Output of a DFT surrogate for materials that may not exist (not simulated directly).

amorphous Se0.83In0.17
functional: an ML model of a learned potential
density: 4.65 g/cm³

NaNH2SeO3 in P21/c
functional: ML-r2SCAN
electronic permittivity: 2.50

AuCu2Rh (110) surface in I4/mmm
functional: ML-r2SCAN+rVV10
work function: 4.98 eV

RbK3S2 in P-4m2
functional: ML-r2SCAN+rVV10
mean electron mass: 0.38 m_e

Cu2MgSr6 in Immm
functional: ML-r2SCAN
phonon-limited resistivity at 300 K: 62 μΩ cm

PdCrNb4Be6 in P-3m1
functional: ML-r2SCAN
estimated band gap: 0.00 eV

Na2PuSe3 in C2/m, Na migration by the vacancy mechanism, charge: 2, path: the easiest
functional: ML-HSE06 on a learned potential's paths
migration barrier: 0.54 eV

amorphous Si91C9 at 2.368 g/cm³
functional: ML-r2SCAN+rVV10
remark: a learned potential made the glass
Young's modulus: 127 GPa

Al2Ca2Ge2Te in P3m1
functional: ML-HSE06
estimated band gap: 0.28 eV

monolayer α-In2Se3 (octahedral In down) in contact with Ti2CCl2
functional: ML-r2SCAN+rVV10 with HSE06 band edges
remark: this method failed a lab check
electron barrier: -0.15 eV

Al2MgGe2 (01-11) surface in P-3m1
functional: an ML model of the study of adsorption in HSE06+D4 (starting from r2SCAN's structures)
adsorption energy of CO by HSE06+D4: -0.61 eV

amorphous aluminum silicon oxynitride (Si/(Al+Si) = 0.5, N/(N+O) = 0.56)
functional: ML-r2SCAN+rVV10
remark: a learned potential made the glass
Young's modulus: 192 GPa

FeCo7Ge4WC2 in R3m
functional: ML-r2SCAN
bulk modulus: 198 GPa

TaScCd2O6 in P1
functional: ML-HSE06
estimated band gap: 4.22 eV

a-SiO2/a-HfO2 heterostructure with a ternary oxide interlayer of 75 cation% Pa and 25 cation% Zr
functional: ML-r2SCAN
remark: a learned potential made the glass; this method failed a lab check; the HfO2 is largely crystalline
threshold shift: -0.163 V

amorphous C70Sr30 oxynitride with 7% N
functional: ML-r2SCAN+rVV10
remark: a learned potential made the glass
formation energy: -2.42 eV/atom

Ag4InZrNa2SbSe8 (210) surface in Pmn2_1
functional: ML-r2SCAN
surface energy: 0.25 J/m2

AuCu8 in I4/mmm
functional: ML-r2SCAN
plasma frequency: 7.94 eV

amorphous Al37Si33Mg30 oxide
functional: ML-r2SCAN
remark: a learned potential made the glass
formation energy: -2.99 eV/atom

KSb2 in Cmce, (110) surface
functional: ML-r2SCAN
work function: 3.29 eV

Cd3Sr2O5 in Cmmm, Va(O) migration, ion charge: -2, path: the easiest
functional: ML-r2SCAN on a learned potential's paths
migration barrier: 0.91 eV

amorphous (SnO2)0.694(SiO2)0.143(HfO2)0.143(Ga2O3)0.02
functional: ML-r2SCAN
remark: a learned potential made the glass
static dielectric constant: 13.5

CdKAsBr6 in P312
functional: ML-r2SCAN+rVV10
mean electron mass: 1.26 m_e

Pt2Rh4Zr2B (100) surface in I4/mmm
functional: ML-r2SCAN
surface energy: 2.36 J/m2